A fitted model's guesses for possibly hypothetical materials (not first-principles results).

ML-HSE06 run on Al1 H4 N1 Na4 (010) surface (Imm2, no. 44), from the bulk band edges finished: electron affinity = 0.5 eV